Output of a DFT surrogate for possibly hypothetical materials (not simulated directly)

formula	space group	functional	predicted band gap [eV]
Sr₂PdCuGa₄	Amm2, no. 38	ML-DFT-r2SCAN	0.00
CuAgI4·8H2O	P-1	ML-r2SCAN+U+rVV10	1.28